Estimated by a model fitted to DFT

{"formula": "film of HfC(100) (Fm-3m) on HfTe2(0001) (P-3m1)", "xc": "ML-estimated r2SCAN+rVV10", "work of separation (WoS) [J m⁻²]": 0.7}